Estimated by a model fitted to DFT

ML-estimated r2SCAN+rVV10 predicts that silver(111) bonded to YLF(101) (remark: this method failed a lab check: a work of adhesion's change between two substrates) has an interfacial work of separation of 0.39 J/m^2.
ML-estimated r2SCAN+rVV10 predicts that a film of tetragonal NbRu(101) on cubic sodium chloride (100) (remark: this method failed a lab check: work of separation) has an interfacial work of separation of 0.44 J/m^2.
ML-estimated r2SCAN+rVV10 gives a film of bct indium(110) on monoclinic arsenic telluride (001) (remark: this method failed a lab check: work of separation) an interfacial work of separation of 0.49 J/m^2.
ML-estimated r2SCAN+rVV10 predicts that a film of rutile-type ruthenium dioxide (100) on cubic copper niobium sulfide (110) (remark: this method failed a lab check: work of separation) has an interfacial work of separation of 1.33 J/m^2.
ML-estimated r2SCAN+rVV10 gives Fm-3m TiN(100) on Fm-3m ScSe(100) an interfacial work of separation of 0.85 J/m^2.
ML-estimated r2SCAN+rVV10 predicts that a film of orthorhombic nickel monosilicide (111) on tetragonal boron phosphate (100) (remark: this method failed a lab check: work of separation) has an interfacial work of separation of 0.55 J/m^2.
ML-estimated r2SCAN+rVV10 predicts that Fm-3m TaN(100) on Pnnm CaBr2(010) (remark: this method failed a lab check: work of separation) has an interfacial work of separation of 0.39 J/m^2.
ML-estimated r2SCAN+rVV10 predicts that Fm-3m Pt(111) on P63/mmc WS2(0001) (remark: this method failed a lab check: work of separation) has an interfacial work of separation of 1 J/m^2.
ML-estimated r2SCAN+rVV10 predicts that a film of hexagonal Hf₅Ge₃(0001) on hexagonal tungsten diboride (0001) has an interfacial work of separation of 4.46 J/m^2.
ML-estimated r2SCAN+rVV10 predicts that Ba(110) on TiSi2(001) (C54 structure) (remark: this method has passed no lab check, and failed one on pairs that react) has an interfacial work of separation of 1.63 J/m^2.
ML-estimated r2SCAN+rVV10 predicts that nickel(111) bonded to hafnium germanate (001) (remark: this method failed a lab check: a work of adhesion's change between two substrates) has an interfacial work of separation of 1.31 J/m^2.
ML-estimated r2SCAN+rVV10 predicts that a film of tetragonal MnIr(110) on CsCl-type TiTc(110) has an interfacial work of separation of 4.91 J/m^2.
ML-estimated r2SCAN+rVV10 predicts that a film of cubic tetrairon nitride (100) on face-centered cubic platinum(110) has an interfacial work of separation of 5.9 J/m^2.
ML-estimated r2SCAN+rVV10 gives Pm-3m SrTl(110) on Amm2 BaTiO3(010) (remark: this method failed a lab check: work of separation) an interfacial work of separation of 1.68 J/m^2.
ML-estimated r2SCAN+rVV10 predicts that a film of hexagonal hafnium(101̄0) on monoclinic Nb₂Se₃(101̄) has an interfacial work of separation of 2.27 J/m^2.
ML-estimated r2SCAN+rVV10 predicts that a film of hexagonal Pt₂B(0001) on hexagonal magnesium diboride (101̄1) has an interfacial work of separation of 3.29 J/m^2.
ML-estimated r2SCAN+rVV10 gives a film of cubic niobium-tin(110) on orthorhombic hafnium disilicide (001) an interfacial work of separation of 4.15 J/m^2.
ML-estimated r2SCAN+rVV10 gives a film of cubic niobium-germanium(100) on cubic Ta₃Al₂C(100) an interfacial work of separation of 4.69 J/m^2.
ML-estimated r2SCAN+rVV10 gives a film of cubic nickel monoaluminide (111) on tetragonal molybdenum dioxide (001) an interfacial work of separation of 2.54 J/m^2.
ML-estimated r2SCAN+rVV10 gives P-3m1 HfTe2(0001) on Pnma LaInO3(110) (remark: this method failed a lab check: work of separation) an interfacial work of separation of 0.37 J/m^2.
ML-estimated r2SCAN+rVV10 predicts that a film of trirutile magnesium antimonate (001) on cubic ruthenium monosilicide (100) has an interfacial work of separation of 3.59 J/m^2.
ML-estimated r2SCAN+rVV10 gives I4/mmm Gd2BiO2(101) on Fm-3m Ca(111) an interfacial work of separation of 1.77 J/m^2.
ML-estimated r2SCAN+rVV10 gives a film of hexagonal magnesium(0001) on trigonal silicon ditelluride (0001) an interfacial work of separation of 1.08 J/m^2.
ML-estimated r2SCAN+rVV10 gives calcium(001) bonded to Mo-terminated strontium molybdate(IV) (001) (remark: this method has passed no lab check, and failed one on pairs that react) an interfacial work of separation of 1.76 J/m^2.